crystal; symmetry; functional; mean acoustic wave velocity [km/s]
Ba3Sr6Ti8Ga4; Pm; ML-r²SCAN; 2.07
LaIrAsO6; P312; ML-r²SCAN; 3.15
CuSnAs2Se6; C2/c; ML-r2SCAN+rVV10; 1.65
Cs6RbHgBi4Au7; P-1; ML-r²SCAN; 1.090
K4BeI6; P4/mnc; ML-r2SCAN+rVV10; 1.61
K2Zn3Al2Cl14; I2_13; ML-r²SCAN; 1.81
Sc4Sn3In2; P-3m1; ML-r²SCAN; 2.55
Sr6TiIr2S12; C2/m; ML-r²SCAN; 2.86